Neural-network predictions for real and hypothetical materials (not simulated directly).

With ML-r2SCAN+rVV10, we obtain for Mn4CuNi4 (C2/m) a shear modulus of 76 GPa. Calculations on the chromium aluminum carbide (10-10)/barium zirconate (100) contact with ML-r2SCAN+rVV10 with HSE06 band edges (remark: this method failed a lab check) yield an electron barrier of 1.18 eV. With ML-r2SCAN+rVV10, we obtain for hexagonal BeMgTe2 (P63mc) a hole mass of 0.67 m_e. Calculations on rhombohedral NaBO2 (R-3c) with ML-r2SCAN yield a formation energy of -2.42 eV/atom.